Surrogate-model predictions for known or invented materials (not simulated directly)

We ran ML-HSE06 on MnSnSb2 in #122 and found that its estimated electronic band gap is 0.93 eV.

We ran ML-r²SCAN on KNiF3 in R32 (at 300 K) and found that its isotopically pure lattice thermal conductivity is 2.60 W/m-K.